Task: estimate the ML-r2SCAN result for Na2Li2Ti3C25 (sodium lithium titanium carbide) [#129].
Answer: plasma frequency ω_p 3.8 eV

Q: What does ML-r2SCAN give for the Y-Pd-Ga compound YPd3Ga2 [#194]?
A: The plasma frequency ω_p is 5.1 eV.

Task: estimate the ML-r2SCAN result for La8Y3In11Ag3Ir6Au3 [#1].
Answer: plasma frequency ω_p 2.4 eV

Q: What does ML-r2SCAN give for the Sc-Pd-Ag compound Sc5Pd6Ag [#71]?
A: The plasma frequency ω_p is 4.8 eV.